# Values estimated by a neural network for real and hypothetical materials (not calculations)

We ran ML-r2SCAN meta-GGA on Mg4GaSn5 (P4/mmm, No. 123) and found that its shear modulus is 9.0 GPa.
When a vacant O site in LaY(BO3)2 (C2/m, No. 12) is calculated with ML-DD-RSH-CAM (remark: further charges may be stable), the ε(+/0) − Ev is 5.09 eV.
We ran ML-r2SCAN with HSE06 band edges on F at the O position in indium titanate (Pnma, No. 62) (in the growth limit that most favours this defect) (remark: further charges may be stable) and found that its defect formation enthalpy with the Fermi energy at midgap is -1.40 eV.
When Si0.7Nb0.3O2.15 on GaN is calculated with ML-r2SCAN with hybrid band edges (remark: a learned potential made the glass; this method failed a lab check), the ΔEc (Si0.7Nb0.3O2.15 relative to GaN) is 1.89 eV.